Values estimated by a neural network for materials that may not exist:

1. interface of In0.5Ga0.5As0.125Sb0.875 with InAs on InP(001): ML-HSE06 with spin–orbit coupling (remark: this method failed a lab check) conduction band offset (InAs relative to In0.5Ga0.5As0.125Sb0.875) -0.74 eV
2. interface of AlSb0.625As0.375 with AlP0.25As0.75 on GaAs(001): ML-HSE06 with spin–orbit coupling (remark: this method failed a lab check) conduction band offset (AlAs0.75P0.25 relative to AlAs0.375Sb0.625) -0.03 eV
3. interface of MgSe with Ge0.03125Si0.96875 on Si0.25Ge0.75(110): ML-HSE06 with spin–orbit coupling (remark: this method failed a lab check) conduction band offset (Si0.96875Ge0.03125 relative to MgSe) -0.54 eV
4. interface of Ga0.25In0.75As with AlP on GaAs(001): ML-HSE06 with spin–orbit coupling (remark: this method failed a lab check) conduction band offset (AlP relative to In0.75Ga0.25As) 0.26 eV
5. Mg0.25Zn0.75O/Al0.8125Ga0.1875N on Mg0.125Zn0.875O(0001): ML-HSE06 with spin–orbit coupling (remark: this method failed a lab check) conduction band offset (Al0.8125Ga0.1875N relative to Mg0.25Zn0.75O) 0.98 eV
6. interface of Ga0.4375In0.5625As with Al0.75In0.25As on GaSb(001): ML-HSE06 with spin–orbit coupling (remark: this method failed a lab check) conduction band offset (In0.25Al0.75As relative to In0.5625Ga0.4375As) 0.85 eV
7. In0.125Al0.6875Ga0.1875N/Al0.1875Ga0.8125N on GaN(0001): ML-HSE06 with spin–orbit coupling (remark: this method failed a lab check) conduction band offset (Al0.1875Ga0.8125N relative to In0.125Al0.6875Ga0.1875N) -0.19 eV
8. interface of AlSb0.8125As0.1875 with In0.25Ga0.75As0.1875Sb0.8125 on AlP0.25Sb0.75(001): ML-HSE06 with spin–orbit coupling (remark: this method failed a lab check) conduction band offset (In0.25Ga0.75As0.1875Sb0.8125 relative to AlAs0.1875Sb0.8125) -0.49 eV